ML estimates for real and hypothetical materials.

crystal; functional; remark; result
AgTaO3–PbSn0.75Ti0.25O3 heterointerface, coherently strained to (001)-oriented LaScO3; an ML model of a dielectric-dependent hybrid+SOC; this method failed a lab check; barrier height for electrons going from AgTaO3 to PbSn0.75Ti0.25O3 0.20 eV
PbZrO3–BiLuO3 heterointerface, coherently strained to (001)-oriented PrScO3; an ML model of a dielectric-dependent hybrid+SOC; this method failed a lab check; barrier height for electrons going from PbZrO3 to BiLuO3 0.49 eV
β-Al0.25In0.5Ga1.25O3/β-Al1.5Ga0.5O3 on β-In0.5Ga1.5O3(001); an ML model of a dielectric-dependent hybrid+SOC; this method failed a lab check; barrier height for electrons going from β-Al0.25In0.5Ga1.25O3 to β-Al1.5Ga0.5O3 1.17 eV
PbZr0.25Ti0.75O3–YSc0.25In0.75O3 heterointerface, coherently strained to (001)-oriented NdScO3; an ML model of a dielectric-dependent hybrid+SOC; this method failed a lab check; barrier height for electrons going from PbZr0.25Ti0.75O3 to YSc0.25In0.75O3 2.05 eV